These calculated values have been blurred a little, so none is exact.

In approximate r2SCAN+rVV10 with HSE06 band edges, the hole barrier associated with the WC(10-10)/Sr<sub>2</sub>TiO<sub>4</sub>(001) contact (remark: this method failed a lab check: a barrier's change between two metals on one substrate) is 1.19 eV.
Approximate r2SCAN+rVV10 with HSE06 band edges valence offset (film less substrate) for a cubic Cs2PtCl6(111)/hexagonal MoTe2(0001) junction: about -2.52 eV.
The approximate DFT (r2SCAN) data give the migration barrier (within the (0 0 1) plane) for interstitial ruthenium (Ru<sub>i</sub>) diffusion in ordered zinc-blende InGaAs<sub>2</sub> (charge state +2) (remark: At the highest saddle the closed shell isn't the lowest electronic state; If the spin changes on the way, to 2 unpaired electrons, the barrier in r2SCAN could be as low as 0.74 eV; If the spin changes on the way, to 2 unpaired electrons, the barrier in HSE06 could be as low as 0.81 eV) as 0.90 eV.
Approximate r2SCAN+rVV10 with HSE06 band edges | a hexagonal CuAlO<sub>2</sub>(10-10)/TiO<sub>2</sub>(100) [P4<sub>2</sub>/mnm] junction | valence offset (film less substrate) | 2.04 eV
Using approximate r2SCAN (VASP, relaxed), we find that the segregation energy from the bulk for the P-for-Si substitution at plane 3, site 3 (4-fold coordinated by Si) in a-Co<sub>0.50</sub>Si<sub>0.50</sub>-on-Si contact sample 2 is -0.4 eV.
